Approximate values from a learned model:

According to ML-r²SCAN+U, Ti3SeO8 in P1, triclinic has a mean electron effective mass of 3.4 electron masses.

At the ML-r2SCAN meta-GGA level, NiNp3O10 in P-1 shows a mean electron effective mass of 6.5 electron masses.

At the ML-r2SCAN meta-GGA level, KHg(NO3)Cl2 in P6_3/mmc, hexagonal shows a mean electron effective mass of 1.20 electron masses.

According to ML-r²SCAN+U+rVV10, Tl2MnCl4 in P2_1/m, monoclinic has a mean electron effective mass of 0.71 electron masses.

At the ML-r²SCAN+rVV10 level, AgC2N2H4S in P-1, triclinic shows a mean electron effective mass of 1.14 electron masses.

At the ML-r2SCAN meta-GGA level, boric oxide (B2O3) in Fdd2, orthorhombic shows a mean electron effective mass of 0.78 electron masses.

At the ML-r²SCAN+rVV10 level, CsAg2AuTe2 in C2/m shows a mean electron effective mass of 0.32 electron masses.

According to ML-r²SCAN+rVV10, OsTe2Cl12 in Pmmn, orthorhombic has a mean electron effective mass of 13.0 electron masses.

According to ML-r2SCAN meta-GGA, potassium ruthenate(VI) (K2RuO4) in C222, orthorhombic has a mean electron effective mass of 12.7 electron masses.

According to ML-r²SCAN+rVV10, K2Na2DyY2ScTe8 in P-3m1, trigonal has a mean electron effective mass of 0.65 electron masses.

According to ML-r²SCAN+rVV10, TiMoO4F2 in Pm has a mean electron effective mass of 1.22 electron masses.

According to ML-r²SCAN+rVV10, K3PaSe4 in Cmmm, orthorhombic has a mean electron effective mass of 9.7 electron masses.